# Properties predicted by machine learning

We ran ML-r2SCAN on the Al_Nb + Nb_Al antisite pair in Al₂Nb₃C in P4₁32 (charge: 0) and found that its formation energy of a close antisite pair is 2.8 eV. When the Ti_Nd + Nd_Ti antisite pair in Pd₉Ti₂Nd in P4/mmm (charge: 0) is calculated with ML-r2SCAN, the formation energy of a close antisite pair is 0.2 eV. When the Cd_Mo + Mo_Cd antisite pair in Mo₃Hg₂CdO₁₂ in P2/c (charge: 0) is calculated with ML-r2SCAN, the formation energy of a close antisite pair is 3.6 eV. We ran ML-r2SCAN on the Ni_Sc + Sc_Ni antisite pair in Zn₉Ni₄Sc₁₁ in Cmmm (charge: 0) and found that its formation energy of a close antisite pair is 1.8 eV. We ran ML-r2SCAN on the Ru_Pd + Pd_Ru antisite pair in PdIrRu in P3m1 (charge: 0) and found that its formation energy of a close antisite pair is -0.1 eV. When the Pr_W + W_Pr antisite pair in Pr₃WO₉Bi in P6₃ (charge: 0) is calculated with ML-r2SCAN, the formation energy of a close antisite pair is 3.5 eV. When the As_Mg + Mg_As antisite pair in Mg₂Ba₃As₄ in C2/m (charge: 0) is calculated with ML-r2SCAN+rVV10, the formation energy of a close antisite pair is 3.2 eV. We ran ML-r2SCAN on the F_S + S_F antisite pair in yttrium fluorosulfide (YSF) in P4/nmm (charge: 0) and found that its formation energy of a close antisite pair is 2.2 eV. We ran ML-r2SCAN on the Gd_Mn + Mn_Gd antisite pair in Mn₃Tm₃GdO₁₂ in R3c (charge: 0) and found that its formation energy of a close antisite pair is 3.8 eV. When Pd and Y on each other's sites in Y4Pd3Pt in Pm (charge: 0) is calculated with ML-r2SCAN, the formation energy of a close antisite pair is 3.2 eV. We ran ML-r2SCAN+U on Al and Ni on each other's sites in NiAlF5 in Cmcm (charge: 0) and found that its formation energy of a close antisite pair is 1.4 eV. We ran ML-r2SCAN on the Ge_Al + Al_Ge antisite pair in AlGe₂ in Pnma (charge: 0) and found that its formation energy of a close antisite pair is 1.0 eV.